Estimates for ideal, clean interfaces

At the ML-r²SCAN+rVV10 level, tetragonal MnGa (001) deposited on tetragonal CuInS₂ (103) (remark: this method failed a lab check: work of separation) shows an interfacial work of separation of 2.4 J/m2.
At the ML-r²SCAN+rVV10 level, Mg (0001) in contact with Y₂SiO₅ (001) (remark: this method failed a lab check: a work of adhesion's change between two substrates) shows an interfacial work of separation of 0.8 J/m2.
According to ML-r²SCAN+rVV10, P-3m1 Ni2In3(01-11) on R-3m Sb(0001) has an interfacial work of separation of 0.87 J/m2.
At the ML-r²SCAN+rVV10 level, Ni (111) in contact with Na₂O (110) (remark: this method failed a lab check: a work of adhesion's change between two substrates) shows an interfacial work of separation of 1.3 J/m2.
According to ML-r²SCAN+rVV10, Al (001) in contact with VB (101) (remark: this method has passed no lab check, and failed one on pairs that react) has an interfacial work of separation of 3.37 J/m2.
At the ML-r²SCAN+rVV10 level, B2 YAg (100) deposited on tetragonal ZrO₂ (001) (remark: this method failed a lab check: work of separation) shows an interfacial work of separation of 2.82 J/m2.
At the ML-r²SCAN+rVV10 level, tetragonal YB₄ (001) deposited on ferroelectric orthorhombic ZrO₂ (100) (remark: this method failed a lab check: work of separation) shows an interfacial work of separation of 2.19 J/m2.
At the ML-r²SCAN+rVV10 level, hexagonal VP (101̄0) deposited on bcc Cs (100) shows an interfacial work of separation of 1.06 J/m2.
At the ML-r²SCAN+rVV10 level, Pnma Pt2Ge3(100) on P-3m1 CaI2(0001) (remark: this method failed a lab check: work of separation) shows an interfacial work of separation of 0.29 J/m2.
At the ML-r²SCAN+rVV10 level, cubic TaC (100) deposited on hexagonal LaGa₂ (0001) shows an interfacial work of separation of 1.98 J/m2.
According to ML-r²SCAN+rVV10, cubic YPt₃ (100) deposited on monoclinic As₂Te₃ (100) (remark: this method failed a lab check: work of separation) has an interfacial work of separation of 2.25 J/m2.
At the ML-r²SCAN+rVV10 level, TiN (001) in contact with HfC (110) (remark: this method has passed no lab check, and failed one on pairs that react) shows an interfacial work of separation of 2.88 J/m2.
According to ML-r²SCAN+rVV10, Pt₃Sn (111) in contact with C-ended WC (0001) (remark: this method has passed no lab check, and failed one on pairs that react) has an interfacial work of separation of 4.14 J/m2.
At the ML-r²SCAN+rVV10 level, P6/mmm ThIr5(0001) on Pnma NdGaO3(110) (remark: this method failed a lab check: work of separation) shows an interfacial work of separation of 2.21 J/m2.
According to ML-r²SCAN+rVV10, cubic ScSe (100) deposited on fcc Pd (110) has an interfacial work of separation of 3.34 J/m2.
According to ML-r²SCAN+rVV10, Cd (0001) in contact with CoSi₂ (110) (remark: this method has passed no lab check, and failed one on pairs that react) has an interfacial work of separation of 1.68 J/m2.